Estimated by a model fitted to DFT

* I-42m Zr3GeO8(001) on I41/a CaZnF4(001): surrogate r²SCAN+rVV10 work of interfacial separation 2.31 J/m²
* BaMg2As2(10-11) [P-3m1]/LaP(100) [Fm-3m] interface: surrogate r²SCAN+rVV10 work of interfacial separation 1.03 J/m²